Surrogate-model predictions

ε-Ni$_{3}$N (10-11) on a body-centered cubic K (110) substrate by ML-r2SCAN+rVV10 -> work of separation 1.31 J/m²